ML-r2SCAN meta-GGA predicts that CuNiScSi₂ [I4̄m2] has a bulk modulus of 145 GPa.
ML-r²SCAN+rVV10 with HSE06 band edges gives rhombohedral AgInO₂(011̄2) with a hexagonal NbN(101̄1) overlayer (remark: this method failed a lab check) an n-SBH of -0.28 eV.
ML-r2SCAN meta-GGA gives GeRhSm [Pnma] a plasma frequency ω_p of 3.02 eV.
ML-r²SCAN+rVV10 predicts that amorphous B42S38Te12Se8 (remark: a learned potential made the glass) has a mass density (ρ) of 3.16 g/cc.
ML-r2SCAN meta-GGA predicts that Au₃Mg₃Ni₃Pt [Fm3̄m] has a bulk modulus of 131 GPa.
ML-r2SCAN meta-GGA gives CsAu(NH3) [C2/c] a m_h* of 0.58 m_e.
ML-HSE06 hybrid DFT gives the (10-12) surface of Ca3MnZr2O9 [P-3m1] (from the bulk band edges) a VBM depth below vacuum of 7.18 eV.
ML-r2SCAN meta-GGA predicts that the (101̄1) O₃PTl₃ surface [P6₃/m] has a VBM depth below vacuum of 4.78 eV.
ML-r2SCAN meta-GGA predicts that InPt on amorphous Al2O3 with 7 O/nm² between them (remark: a learned potential made the glass; this method failed a lab check) has an EWF of 5.60 eV.
ML-r2SCAN meta-GGA gives BeMoO4 [I-42m] a static dielectric constant κ of 5.04.
ML-r2SCAN meta-GGA gives Ca₄N₇NaTi₃ [I4/mmm] (remark: without LO-TO splitting) a highest optical phonon frequency at Γ of 868 cm^-1.
ML-r2SCAN meta-GGA gives a neutral O vacancy in MnSiO3 [C2/c] (O-rich) a formation energy E_f of 5.52 eV.
ML-r2SCAN meta-GGA gives CrN₄Zn₃ [Pmn2₁] (remark: without LO-TO splitting) a highest optical phonon frequency at Γ of 845 cm^-1.
ML-r2SCAN meta-GGA predicts that Al₃AuCa₄ [Pmm2] has a heat of formation of -0.39 eV per atom.
ML-r²SCAN+rVV10 gives amorphous Sn47Pt34Ga19 oxide (remark: a learned potential made the glass) a mass density (ρ) of 6.86 g/cc.
ML-r²SCAN+U predicts that HMnO3 [C2/c] has an electronic part of the relative permittivity (ε_el) of 5.92.